| formula | space group | method | imaginary part of the dielectric constant due to interband transitions at 1.25 eV |
|---|---|---|---|
| YPtSb6 | P4/mmm | ML-r2SCAN | 42 |
| orthorhombic Ba$_{2}$Pt$_{2}$In | Immm | ML-r2SCAN | 19 |